Surrogate-model predictions

zinc-blende BN, carbon atom occupying a nitrogen lattice site neighboring a lanthanum atom occupying a boron lattice site (C_{N}–La_{B}) / surrogate HSE06 / binding energy (C_{N}^0 + La_{B}^+ ⇌ (C_{N}–La_{B})^+, positive = bound): 1.88 eV
InGaZnO4 (space group P2/m), beryllium atom occupying an indium lattice site neighboring a nitrogen atom occupying an oxygen lattice site (Be_{In}–N_{O}), ordered alloy phase / surrogate HSE06 / binding energy (neutral pair from neutral constituents, positive = bound): 0.58 eV
beta-Ga2O3, beryllium atom occupying a gallium lattice site neighboring an interstitial manganese atom (Be_{Ga}–Mn_{i}) / surrogate HSE06 / binding energy (Be_{Ga}^- + Mn_{i}^+ ⇌ (Be_{Ga}–Mn_{i})^0, positive = bound): 1.08 eV
diamond cubic Si (space group Fd-3m), substitutional tellurium neighboring an interstitial chromium atom (Te_{Si}–Cr_{i}) / surrogate HSE06 / binding energy (Te_{Si}^+ + Cr_{i}^+ ⇌ (Te_{Si}–Cr_{i})^2+, positive = bound): 0.17 eV
zinc-blende GaAs, tellurium atom occupying an arsenic lattice site neighboring an interstitial cobalt atom (Te_{As}–Co_{i}) / ML-HSE06 / binding energy (Te_{As}^+ + Co_{i}^+ ⇌ (Te_{As}–Co_{i})^2+, positive = bound): -0.36 eV
bixbyite Y2O3, arsenic atom occupying an oxygen lattice site neighboring an interstitial carbon atom (As_{O}–C_{i}) / ML-predicted HSE06 / binding energy (As_{O}^- + C_{i}^+ ⇌ (As_{O}–C_{i})^0, positive = bound): 1.59 eV
α-quartz SiO2 (space group P3_221), magnesium atom occupying a silicon lattice site neighboring a vacant silicon site (Mg_{Si}–Va_{Si}) / ML-estimated HSE06 / binding energy (neutral pair from neutral constituents, positive = bound): 3.58 eV
wurtzite AlN, gallium atom occupying a nitrogen lattice site neighboring an interstitial vanadium atom / estimated HSE06 / binding energy (Ga_{N}^2+ + vanadium_{i}^3+ ⇌ (Ga_{N}–vanadium_{i})^5+, positive = bound): -1.1 eV
argutite (GeO2), fluorine atom occupying an oxygen lattice site neighboring an interstitial vanadium atom / ML-predicted HSE06 / binding energy (F_{O}^+ + vanadium_{i}^+ ⇌ (F_{O}–vanadium_{i})^2+, positive = bound): -0.1 eV
hexagonal La2O3 (space group P-3m1), Cl on O's site next to Ta on La's site / estimated HSE06 / binding energy (Cl_{O}^0 + Ta_{La}^- ⇌ (Cl_{O}–Ta_{La})^-, positive = bound): 1.11 eV
zinc-blende GaSb (space group F-43m), Si on Sb's site next to Sn on Ga's site / estimated HSE06 / binding energy (Si_{Sb}^- + Sn_{Ga}^+ ⇌ (Si_{Sb}–Sn_{Ga})^0, positive = bound): 0.38 eV
monoclinic HfO2 (space group P2_1/c), molybdenum atom occupying a hafnium lattice site neighboring a zirconium atom occupying a hafnium lattice site (Mo_{Hf}–Zr_{Hf}) / ML-HSE06 / binding energy (Mo_{Hf}^3- + Zr_{Hf}^0 ⇌ (Mo_{Hf}–Zr_{Hf})^3-, positive = bound): 0.05 eV